crystal, space group, system, functional, remark, result
NaCrV(AsO4)2(OH)2, P1, -, ML-r²SCAN+U, -, mean electron mass 3.9 electron masses
Hf3 N2 O3, "Cmcm, orthorhombic", -, ML-TASK, -, estimated band gap 4.46 eV
Mg5Mn2Ga3Sn5, P-1, -, ML-r²SCAN, -, energy of formation -0.06 eV per atom
"Zn₀.₆₈₇₅Cd₀.₃₁₂₅S–GaAs₀.₈₇₅P₀.₁₂₅ heterointerface, coherently strained to (001)-oriented GaAs", -, -, ML-HSE06 with spin–orbit coupling, this method failed a lab check, hole barrier from the first layer into the second -1.38 eV
amorphous La32Si31Al20Ir17 oxide, -, -, ML-r²SCAN, a learned potential made the glass, formation energy -3.03 eV/atom
GaVO4, Cmcm, -, ML-r²SCAN, -, mean linear thermal expansion at 300 K 7.3 ppm/K
SrTm2ZnO5, P21, -, ML-r²SCAN, without LO-TO splitting, top optical phonon 647 cm⁻¹
ordered Mg₀.₅Zn₀.₅Te, "P4̄m2, tetragonal", Al on the Zn site (Al_{Zn}), ML-r²SCAN+rVV10 with HSE06 band edges, further charges may be stable, transition level above valence band (+1/0) 2.51 eV